This document contains no calculations or measurements, only machine-learned estimates of what each named method would give. Some random noise has been added.

ML-HSE06 predicts the interstitial detachment energy (cost of moving the added interstitial far from the cluster, all species neutral) for the complex formed when an extra Au atom between lattice sites joins a cluster of four Se substituted next to a vacancy in germanium to be 1.78 eV.
Next is SiGe containing substitutional Be on the Ge site and B substituting for Ge as nearest neighbours, where ML-HSE06 puts the pair stabilization energy (energy saved by combining two neutral defects into a neutral complex) at about 0.5 eV.
Turning to germanium with the Fe interstitial sitting right next to one O atom in an interstitial position, the ML-HSE06 neutral binding energy (referenced to the two isolated neutral defects, positive if pairing is favoured) amounts to 0.46 eV.
Note on silicon containing a single Al interstitial attached to a monovacancy with four Te substituted in its first shell (remark: all defects neutral): incremental interstitial binding energy with ML-HSE06 is -0.1 eV.
The ML-HSE06 functional places the neutral complex binding energy for the 1NN complex of one Au atom in an interstitial position with the S_Si substitutional defect in Si at 1.3 eV.
Our ML-HSE06 estimate of the total vacancy-dopant binding energy for the InGaV cluster in silicon (remark: all defects neutral) is 3.8 eV.
Here the interstitial binding energy (relative to the existing neutral cluster and a distant neutral interstitial, positive if bound) for Cl at an interstitial site added to the In4V complex in Si is given by ML-HSE06 as 3.6 eV.
